Approximate values from a learned model (not first-principles results).

trigonal BaSr3IrRh in P3m1, trigonal by ML-r²SCAN+rVV10 => average interband dielectric loss factor ε″ over the 800–2500 nm band 21.0
tetragonal CoIrZn2 in P4/mmm, tetragonal by ML-r2SCAN => average interband dielectric loss factor ε″ over the 800–2500 nm band 33.8
trigonal Sb2Te in P-3m1, trigonal by ML-r²SCAN+rVV10 => average interband dielectric loss factor ε″ over the 800–2500 nm band 51.3
tetragonal HfAg4Zn5 in P4/mmm, tetragonal by ML-r2SCAN => average interband dielectric loss factor ε″ over the 800–2500 nm band 42.4
Y2NbGa4Ge3 in P-4m2 by ML-r2SCAN => average interband dielectric loss factor ε″ over the 800–2500 nm band 43.1
tetragonal La3Y6Ag2Sb in P4/mmm, tetragonal by ML-r2SCAN => average interband dielectric loss factor ε″ over the 800–2500 nm band 37.6
cubic Sc4AgP in F-43m, cubic by ML-r2SCAN => average interband dielectric loss factor ε″ over the 800–2500 nm band 32.8
NGaAl in Pnma by ML-r2SCAN => average interband dielectric loss factor ε″ over the 800–2500 nm band 10.5
tetragonal Y2CoPd in P4/mmm, tetragonal by ML-r2SCAN => average interband dielectric loss factor ε″ over the 800–2500 nm band 18.4
RuPd5Si6 in Cmmm by ML-r2SCAN => average interband dielectric loss factor ε″ over the 800–2500 nm band 26.8
MoSb3 in P4/mmm by ML-r²SCAN+rVV10 => average interband dielectric loss factor ε″ over the 800–2500 nm band 19.3
hexagonal Co2LaGe3 in P6/mmm, hexagonal by ML-r2SCAN => average interband dielectric loss factor ε″ over the 800–2500 nm band 27.8
monoclinic Sr3Be2Bi4 in C2/m, monoclinic by ML-r²SCAN+rVV10 => average interband dielectric loss factor ε″ over the 800–2500 nm band 4.7
tetragonal Au4Zn3Cu in I4/mmm, tetragonal by ML-r2SCAN => average interband dielectric loss factor ε″ over the 800–2500 nm band 13.3
cubic Y4BS3 in Pm-3m, cubic by ML-r2SCAN => average interband dielectric loss factor ε″ over the 800–2500 nm band 13.4
orthorhombic AlIn6Ni10SnPt6 in Immm, orthorhombic by ML-r2SCAN => average interband dielectric loss factor ε″ over the 800–2500 nm band 40.4
Pt5Zn3 in Cmmm by ML-r2SCAN => average interband dielectric loss factor ε″ over the 800–2500 nm band 40.9
cubic ZnMnRhPt in F-43m, cubic by ML-r2SCAN => average interband dielectric loss factor ε″ over the 800–2500 nm band 36.3
orthorhombic Au2Nb3TeS6 in Amm2, orthorhombic by ML-r2SCAN => average interband dielectric loss factor ε″ over the 800–2500 nm band 3.1
BaBe13 in Fm-3c by ML-r2SCAN => average interband dielectric loss factor ε″ over the 800–2500 nm band 30.3
orthorhombic Y2Ni2SnN in Immm, orthorhombic by ML-r2SCAN => average interband dielectric loss factor ε″ over the 800–2500 nm band 23.9
Ca2Te12Pt3Rh3 in Pm by ML-r2SCAN => average interband dielectric loss factor ε″ over the 800–2500 nm band 22.1
cubic SmMg9ZrVAu3 in Pn-3m, cubic by ML-r2SCAN => average interband dielectric loss factor ε″ over the 800–2500 nm band 40.4
monoclinic Ca3Au4Si2 in C2/m, monoclinic by ML-r2SCAN => average interband dielectric loss factor ε″ over the 800–2500 nm band 29.6
monoclinic Y6GeSe3O2 in C2/m, monoclinic by ML-r2SCAN => average interband dielectric loss factor ε″ over the 800–2500 nm band 15.8
orthorhombic SrRhSb2 in Cmcm, orthorhombic by ML-r²SCAN+rVV10 => average interband dielectric loss factor ε″ over the 800–2500 nm band 24.9
tetragonal CaCoAs2 in I4/mmm, tetragonal by ML-r2SCAN => average interband dielectric loss factor ε″ over the 800–2500 nm band 24.6
Sr2Ca2ReN4 in Pmma by ML-r2SCAN => average interband dielectric loss factor ε″ over the 800–2500 nm band 3.8
Ba2S3ZnAl4 in P-4m2 by ML-r2SCAN => average interband dielectric loss factor ε″ over the 800–2500 nm band 20.5
orthorhombic BaSn5 in Cmmm, orthorhombic by ML-r2SCAN => average interband dielectric loss factor ε″ over the 800–2500 nm band 59.9
triclinic SrAl5V5Cu4 in P-1, triclinic by ML-r2SCAN => average interband dielectric loss factor ε″ over the 800–2500 nm band 38.7
tetragonal ScLaAsP in P4/mmm, tetragonal by ML-r2SCAN => average interband dielectric loss factor ε″ over the 800–2500 nm band 9.8